# Surrogate-model predictions for real and hypothetical materials (not simulated directly)

Crystal	Space group	Method	Estimated direct band gap [eV]
AuScO2	P6_3/mmc	ML-HSE06	3.06